Estimates for ideal, clean interfaces

We ran estimated r2SCAN+rVV10 on a cubic PrMg(100)/cubic TiW(111) [bcc (111)] junction and found that its work of separation is 3.2 J/m². When a cubic CsF(100)/orthorhombic Sr₂Ta₂O₇(010) junction is calculated with estimated r2SCAN+rVV10, the work of separation is 0.5 J/m². When an orthorhombic Cu₂CdGeS₄(010)/trigonal AgScSe₂(10-12) junction is calculated with estimated r2SCAN+rVV10, the work of separation is 0.5 J/m². When the interface between Na(110) and Li₂O(110) is calculated with estimated r2SCAN+rVV10 (remark: this method failed a lab check: a work of adhesion's change between two substrates), the work of separation is 0.4 J/m². We ran estimated r2SCAN+rVV10 on a tetragonal Pt₂Si(100)/rhombohedral KLaO₂(0001) junction (remark: this method failed a lab check: work of separation) and found that its work of separation is 0.5 J/m². When Fm-3m Al(100) on P212121 BeO2H2(001) is calculated with estimated r2SCAN+rVV10 (remark: this method failed a lab check: work of separation), the work of separation is 0.4 J/m². We ran estimated r2SCAN+rVV10 on a tetragonal Pd₄S(110)/trigonal Ge₂As₂Te₅(0001) junction (remark: this method failed a lab check: work of separation) and found that its work of separation is 2 J/m². When a monoclinic SrGa₄O₇(100)/tetragonal ZnF₂(101) junction is calculated with estimated r2SCAN+rVV10, the work of separation is 1.5 J/m².